Crystal	Symmetry	Method	Result
Mg4In2O6(O2)	P2_1/c, #14	ML-HSE06	optical dielectric constant 3.50
FrTaCl6	C2/c, #15	ML-r2SCAN and r2SCAN+rVV10	optical dielectric constant 3.30
α-uranium tetrafluoride oxide	-	ML-HSE06	optical dielectric constant 2.42
C10H10Cd2N4O10	P2_1/c, #14	ML-HSE06, on the structure from r2SCAN	high-frequency dielectric constant (HSE06) 2.71
YGeO	R-3m, #166	ML-r2SCAN	high-frequency dielectric constant ε∞ (r2SCAN) 10.0
calcium titanium sulfide	R3c, #161	ML-HSE06	optical dielectric constant 9.4
SrBeTh2N4	Imm2, #44	ML-HSE06	optical dielectric constant 6.52
C11H20AuClN4O	P-1	ML-HSE06	optical dielectric constant 2.70
manganous sulfide	Pnma, #62	ML-HSE06, on the structure from optB88-vdW	high-frequency dielectric constant (HSE06) 6.13
CaB2N6	Fmm2, #42	ML-r2SCAN	optical dielectric constant 4.02
B16SbAs8P7	C2/m, #12	ML-r2SCANh	optical dielectric constant 9.0
Mg3BeCd8Se12	P1, #1	ML-HSE06	optical dielectric constant 5.50
AgAlCr4S8	F-43m, #216	ML-HSE06	optical dielectric constant 7.59
Ca2InAsO6	R-3m, #166	ML-r2SCAN	optical dielectric constant 3.77
AcPSe	I4mm, #107	ML-r2SCAN and r2SCAN+rVV10	optical dielectric constant 8.9
SiTa4O12	I-4, #82	ML-r2SCAN	high-frequency dielectric constant ε∞ (r2SCAN) 4.55
Ag2MgSiS4	I-42m	ML-r2SCAN	high-frequency dielectric constant ε∞ (r2SCAN) 5.27
Sr7Al7Si9P21	I-42d, #122	ML-r2SCAN and r2SCAN+rVV10	optical dielectric constant 9.0
Tl2SnO4	P-1	ML-r2SCAN	high-frequency dielectric constant ε∞ (r2SCAN) 5.58
Rb3La2AuS4	R-3m, #166	ML-HSE06	optical dielectric constant 4.47
Ca2Ti3O8	P6_3mc, #186	ML-r2SCANh	optical dielectric constant 4.19
BaMgRu2O8	P-3, #147	ML-r2SCAN	optical dielectric constant 3.79
Cd5P4Se15S4	Pm	ML-HSE06	optical dielectric constant 5.96
Ba2Al3RhSeO11	P-1	ML-r2SCAN0	optical dielectric constant 3.11
K3As6P	P4_1, #76	ML-r2SCAN	high-frequency dielectric constant ε∞ (r2SCAN) 5.04
VRe2O9	Cmc2_1, #36	ML-r2SCAN+U+rVV10 and HSE06	optical dielectric constant 3.48
Lu(SeO3)Br	Pnma	ML-HSE06	optical dielectric constant 3.26
aluminium selenate	R-3, #148	ML-HSE06	optical dielectric constant 2.64
Cd4HgS5	R3m, #160	ML-r2SCAN	optical dielectric constant 6.25
Cd2Ge2Sb3P	C2	ML-r2SCAN	high-frequency dielectric constant ε∞ (r2SCAN) 17.0
ZnAlBiSe	Pmn2_1, #31	ML-r2SCAN	high-frequency dielectric constant ε∞ (r2SCAN) 10.3
Al2Si2O7	C2/m, #12	ML-HSE06	optical dielectric constant 2.80